Machine-learning estimates, not calculations

{"compound": "PdTe(0001)/Nd(0001) junction", "method": "ML-estimated r²SCAN+rVV10", "work of separation per unit area [J/m2]": 2.89}
{"compound": "Al(100)/W₂B(211) junction", "method": "ML-estimated r²SCAN+rVV10", "work of separation per unit area [J/m2]": 3.82}
{"compound": "Ni(111)/MgAu(110) junction", "method": "ML-estimated r²SCAN+rVV10", "work of separation per unit area [J/m2]": 2.92}
{"compound": "P63/mmc Hf(0001) on R-3m B13C2(0001)", "method": "ML-estimated r²SCAN+rVV10", "work of separation per unit area [J/m2]": 5.24}
{"compound": "V₃Ge(111)/WC(112̄0) junction", "method": "ML-estimated r²SCAN+rVV10", "work of separation per unit area [J/m2]": 5.09}
{"compound": "YN(100)/GeS(100) junction", "method": "ML-estimated r²SCAN+rVV10", "work of separation per unit area [J/m2]": 0.84}
{"compound": "I4/mmm TiH2(101) on I41md TaAs(101)", "method": "ML-estimated r²SCAN+rVV10", "work of separation per unit area [J/m2]": 2.04}
{"compound": "Mo₃B₂(201)/tetragonal GeO₂(100) junction", "method": "ML-estimated r²SCAN+rVV10", "remark": "this method failed a lab check: work of separation", "work of separation per unit area [J/m2]": 1.66}